cubic GaAl7P8 (F-43m), (311) facet | ML-RPBE | DFT-RPBE adsorption energy E_ads of H 0.27 eV
cubic Ir(110) deposited on trigonal CaMg2Bi2(0001) | ML-r2SCAN+rVV10 with HSE06 band edges (remark: this method failed a lab check) | φBn 0.49 eV
stack with a mixed oxide of europium (75%) and cerium (25%) between amorphous SiO2 and amorphous HfO2 | ML-r2SCAN (remark: a learned potential made the glass; this method failed a lab check; the HfO2 is largely crystalline) | Vth shift -0.434 V
NiAl(110) bonded to rutile-type SiO2(100) | ML-r2SCAN+rVV10 with HSE06 band edges | φBn 2.63 eV
tetragonal NbAs(001) deposited on tetragonal CaWO4(001) | ML-r2SCAN+rVV10 with HSE06 band edges (remark: this method failed a lab check) | φBn 0.95 eV
1L-ZrS2 supported on Rh(111) | ML-r2SCAN+rVV10 with HSE06 band edges (remark: this method failed a lab check) | φBn 0.64 eV
orthorhombic RuP2(010)/TiO2(110) (P42/mnm) heterojunction | ML-r2SCAN+rVV10 with HSE06 band edges | valence band lineup (RuP2 measured from TiO2) 1.93 eV
La5Si3 contact to c-BN(110) | ML-r2SCAN with HSE06 band edges (remark: this method failed a lab check) | φBn 2.30 eV
Fm-3m NbN(100) on I222 Ag2BaSnSe4(100) | ML-r2SCAN+rVV10 with HSE06 band edges (remark: this method failed a lab check) | φBn 0.41 eV
monoclinic Ag2CdSiSe2S2 (C2) | ML-r2SCAN | average electron effective mass 0.187 m_0
1L-PtTe2 supported on 1T-TaS2 | ML-r2SCAN+rVV10 | unrelaxed W_sep 0.32 J/m2
triclinic Ga7AlO12 (P-1), Cr atom occupying a Ga lattice site | ML-r2SCAN with HSE06 band edges (remark: further charges may be stable) | trap level Et − Ev (+1/0) 2.88 eV